Within ML-r2SCAN shifted to the HSE06 gap, Sr₂Cu₃O₄Cl₂ (space group I4/mmm, #139) is found to have a refractive index at 589 nm (across c) of 2.25. Within ML-r2SCAN+rVV10 shifted to the HSE06 gap, NaLiTbBr₆ (space group P-31c, #163) is found to have a refractive index at 589 nm (across c) of 1.96. CuNi₃O₄ (space group P4₁22, #91) was studied in ML-r2SCAN shifted to the HSE06 gap, where its refractive index at 589 nm (across c) equals 2.50. Within ML-r2SCAN shifted to the HSE06 gap, Na6OsO5 (space group I4mm) is found to have a refractive index at 589 nm (across c) of 1.94. ordered K₀.₈Rb₀.₂Br (space group I4/m, #87) was studied in ML-r2SCAN+rVV10 shifted to the HSE06 gap, where its refractive index at 589 nm (across c) equals 1.63. Within ML-r2SCAN+U+rVV10 shifted to the HSE06 gap, K₃WI₇ (space group P4/mbm, #127) is found to have a refractive index at 589 nm (across c) of 2.32. ScInSnF6 (space group P3m1) was studied in ML-r2SCAN+rVV10 shifted to the HSE06 gap, where its refractive index at 589 nm (across c) equals 1.86. Within ML-r2SCAN shifted to the HSE06 gap, K₇SrBi₂Lu₁₅O₃₀ (space group R32, #155) is found to have a refractive index at 589 nm (across c) of 1.99. Within ML-r2SCAN shifted to the HSE06 gap, Al₂SnO(AsO₃)₂ (space group R32, #155) is found to have a refractive index at 589 nm (across c) of 1.88. Within ML-r2SCAN+U shifted to the HSE06 gap, CuMg₂In₃(PO₄)₆ (space group R3, #146) is found to have a refractive index at 589 nm (across c) of 2.08. RaV(AlO3)2 (space group R-3) was studied in ML-r2SCAN+U shifted to the HSE06 gap, where its refractive index at 589 nm (across c) equals 1.91. K2PtO2 (space group I4/mmm) was studied in ML-r2SCAN shifted to the HSE06 gap, where its refractive index at 589 nm (across c) equals 1.87.